A fitted model's guesses for known or invented materials

Within ML-DFT-r2SCAN, tetragonal GeTh2N3 in P-4m2 is found to have a B0 of 136 GPa.
Na(110) on SrHfO3(001) (orthorhombic perovskite structure) was studied in ML-r2SCAN+rVV10 (remark: this method failed a lab check), where its ideal work of separation (W_sep) equals 0.68 J m⁻².
Within ML-r2SCAN with HSE06 band edges, Mg vacancy in MgSe2 in Pa-3 (in the growth that favours it most) (remark: further charges may be stable) is found to have a defect formation energy E^f for a mid-gap Fermi level of 0.78 eV.
Within ML-DFT-r2SCAN, orthorhombic YbMgPd(210) in Pnma is found to have a surface energy σ of 0.95 J m⁻².
Te on O's site in Cd3OTe2 in Fdd2 (in the growth that favours it most) was studied in ML-r2SCAN+rVV10 with HSE06 band edges (remark: further charges may be stable), where its defect formation energy E^f for a mid-gap Fermi level equals 0.91 eV.
Within ML-r2SCAN and HSE06, monoclinic Zn2CaIrO6 in P2_1/c is found to have an εs of 23.0.
Within ML-DFT-r2SCAN, orthorhombic FePdAl2(001) in Pmma is found to have a surface energy σ of 1.46 J m⁻².
Within ML-DFT-HSE06, TlSb3O8 in C2/c (remark: without LO-TO splitting) is found to have a highest optical phonon frequency at Γ of 843 1/cm.
PbBi2Te4 in bilayer form was studied in ML-r2SCAN+rVV10 (remark: this method failed a lab check), where its interfacial work of separation equals 0.307 J m⁻².
rhombohedral Cs2Cd2AsCl3 in R-3 was studied in ML-r2SCAN+rVV10, where its shear modulus of elasticity equals 8.8 GPa.
the Pmc2_1 AlGaN2 (100) [wurtzite (11-20)]/Ibam Na3AgO2 (110) heterojunction was studied in ML-r2SCAN+rVV10 with HSE06 band edges, where its VBO (film relative to the substrate) equals -0.31 eV.
trigonal Pu2AsON in P3m1 was studied in ML-DFT-r2SCAN, where its heat of formation equals -2.05 eV per atom.